Output of a DFT surrogate for materials that may not exist:

MnSrP$_{2}$S$_{8}$ in P-3; ML-DFT-r2SCAN; ΔE to next CB (same spin) 0.1 eV
FrNpO2(SiO3) in Pmn21; ML-DFT-r2SCAN; ΔE to next CB (same spin) 0.0 eV
tetragonal GaCrInO6 in P42nm; ML-r2SCAN+U; ΔE to next CB (same spin) 0.1 eV
FeTlSbCl$_{6}$ in P1; ML-r2SCAN+U; ΔE to next CB (same spin) 0.1 eV
KBaCrF6 in P-31c; ML-r2SCAN+U; ΔE to next CB (same spin) 0.0 eV
Ni3CrO4(SO4)2 in Pmm2; ML-r2SCAN+rVV10; ΔE to next CB (same spin) 0.0 eV
HfMoO$_{8}$P$_{2}$ in P2$_{1}$2$_{1}$2$_{1}$; ML-r2SCAN+U; ΔE to next CB (same spin) 0.0 eV
V$_{2}$FeRb$_{2}$O$_{7}$ in P4$_{2}$/mnm; ML-r2SCAN+U; ΔE to next CB (same spin) 0.0 eV
Co$_{3}$Cs$_{4}$Fr$_{2}$F$_{15}$ in P1; ML-r2SCAN+U+rVV10; ΔE to next CB (same spin) 0.0 eV
MoSr$_{3}$LiO$_{6}$ in C2/c; ML-r2SCAN+U; ΔE to next CB (same spin) 0.0 eV
KTl2VCl6 in R-3; ML-r2SCAN+U; ΔE to next CB (same spin) 1.4 eV
Os2MgNi3O8 in P4332; ML-r2SCAN+U; ΔE to next CB (same spin) 0.0 eV
PuBa$_{2}$TlO$_{5}$ in Immm; ML-DFT-r2SCAN; ΔE to next CB (same spin) 0.0 eV
MoTl$_{4}$F$_{7}$ in C2/m; ML-r2SCAN+U; ΔE to next CB (same spin) 0.4 eV
V$_{3}$CaPb$_{2}$O$_{9}$ in C2/m; ML-r2SCAN+U; ΔE to next CB (same spin) 0.1 eV
Se9H8CoO8 in P-1; ML-r2SCAN+rVV10; ΔE to next CB (same spin) 0.1 eV
Ni$_{3}$Mg$_{2}$TaV$_{6}$O$_{24}$ in P1; ML-r2SCAN+U; ΔE to next CB (same spin) 0.6 eV
KGdS$_{2}$O$_{8}$ in P-1; ML-r2SCAN+U; ΔE to next CB (same spin) 0.0 eV
V$_{4}$O$_{9}$ in C2/m; ML-r2SCAN+U; ΔE to next CB (same spin) 0.1 eV
Au$_{10}$H$_{10}$Cl$_{4}$MnN$_{2}$ in C2/c; ML-r2SCAN+rVV10; ΔE to next CB (same spin) 0.3 eV
RuCoLaSrO$_{6}$ in Pc; ML-r2SCAN+U; ΔE to next CB (same spin) 0.0 eV
Sc$_{2}$TmGd$_{2}$LaBr$_{12}$ in Cm; ML-r2SCAN+rVV10; ΔE to next CB (same spin) 0.0 eV
Mn$_{3}$B$_{7}$O$_{13}$I in P-42m; ML-r2SCAN+U; ΔE to next CB (same spin) 0.0 eV
MnAg$_{2}$Na$_{2}$Cl$_{6}$ in C2/m; ML-r2SCAN+U+rVV10; ΔE to next CB (same spin) 1.0 eV